This document contains no calculations or measurements, only machine-learned estimates of what each named method would give. Some random noise has been added.

In the surrogate r2SCAN description of P occupying one Ge site at the interface that Ge(110) forms with Ru (remark: an idealized interface), the bulk-to-interface segregation energy is about -1.56 eV.
The entry for an interface holding 1.4e15 atoms/cm² of F between W(110) and SrMoO3(110) (cubic perovskite structure) (remark: this method has passed no lab check, and failed one on pairs that react) records the surrogate r2SCAN+rVV10 relaxed work of adhesion as 2.1 J/m2.
System: Sb(0001) on wurtzite-type AlN(11-20) with S at a dose of 5.6e14 cm^-2 trapped beneath the film (remark: this method failed its lab check); functional: surrogate r2SCAN+rVV10; relaxed film-substrate work of separation: 0.6 J/m².
Within surrogate r2SCAN, the interfacial work of separation (both surfaces relaxed, impurity retained by the one that binds it more strongly) for Sb(0001) in contact with Ni2Si(100) (Co2Si structure) across an interface containing 8.5 atoms of N per square nanometre (remark: not checked against measurements) comes to about 0.33 J/m2.
The surrogate r2SCAN functional places the dopant segregation energy (positive if the dopant prefers the semiconductor interior to every interface site) for an interstitial S atom placed at the GdSi2 (ThSi2 type)-on-Ge(111) interface (remark: an idealized interface) at about -4.3 eV.
For a pair of adjacent defects in zinc-blende CdTe comprising a single Pd atom replacing Cd and an extra Zn atom between lattice sites, the defect binding energy (pair and separate parts all uncharged, positive means bound) at the surrogate HSE06 level of theory is 2.1 eV.
In the case of the nearest-neighbour pair of substitutional Mg on the In site and Nb substituting for In in In2O3 (Ia-3), the binding energy (neutral pair relative to its separate neutral parts, positive if bound) from surrogate HSE06 is 2.8 eV.
Property: binding energy (neutral pair relative to its separate neutral parts, positive if bound); system: Ti occupying one Hf site paired with one Zn atom in an interstitial position at nearest-neighbour distance in HfZrO4; surrogate HSE06 value: about 1.8 eV.
Entry for an interstitial F atom and Nb on the Ge sublattice in adjacent positions in the SiGe, ordered as zinc blende (the real alloy is random) lattice: surrogate HSE06 binding energy (cost of moving the two defects far apart, all species neutral) = about 2.09 eV.
As for the Ag(111)/Al-ended Ti2AlC(0001) (211 MAX structure) stack with 6.2 Cl atoms per square nanometre between the layers (remark: this method has passed no lab check, and failed one on pairs that react), the relaxed work of separation with surrogate r2SCAN+rVV10 comes out at about 0.7 J/m².
Note on the CuPd(110)/rutile-type MgF2(101) junction incorporating 3.0 S atoms per square nanometre (remark: this method failed a lab check: a work of adhesion's change between two substrates): relaxed work of separation (impurity left on the energetically preferred surface) with surrogate r2SCAN+rVV10 is about 0.6 J/m².
The interfacial dopant segregation energy obtained with surrogate r2SCAN for the Na (bcc)/Si(110) interface with a substitutional N atom (remark: an idealized interface) is -2.1 eV.
According to surrogate r2SCAN+rVV10, the work of adhesion (energy per area to part the interface into relaxed surfaces, leaving the impurity where the energy is lower) for Co(0001) in contact with Al-ended LiAlO2(101) (γ-LiAlO2 structure) across an interface containing 0.50 ML of Al (remark: this method failed a lab check: a work of adhesion's change between two substrates) equals about 1.8 J/m².
Estimated defect-pair binding energy for the 1NN complex of Ta at an interstitial site with an interstitial O atom in ZnO (remark: all defects neutral) (surrogate HSE06): about 4.33 eV.
